Machine-learning estimates, not calculations

P63/mmc Dy(0001) on I4/mmm Gd2BiO2(101) / ML-predicted r²SCAN+rVV10 / work of separation: 2.1 J/m²
hexagonal Hf(10$\bar{1}$0)/orthorhombic Ag$_3$PS$_4$(010) / ML-predicted r²SCAN+rVV10 (remark: this method failed a lab check: work of separation) / work of separation: 3 J/m²
face-centered cubic Ni(111)/orthorhombic Pt$_2$Ge$_3$(100) / ML-predicted r²SCAN+rVV10 / work of separation: 3.3 J/m²
P21/c MoO2(10-1) on Pmn21 WTe2(001) / ML-predicted r²SCAN+rVV10 / work of separation: 0.3 J/m²